formula	symmetry	theory	result
CuCoSbO4	Imma	ML-r²SCAN+U	electron effective mass me* along the c direction 0.42 m0
RhS	Cm	ML-DFT-r2SCAN	ε1 at 633 nm 8.0
B₂BiInSe₆	R3̄	ML-DFT-r2SCAN	intensity of the strongest IR band 2142 km/mol
Br₄H₂LaLi₉O₃	P1	ML-DFT-r2SCAN	crystallographic density Dx 3.22 g/cm³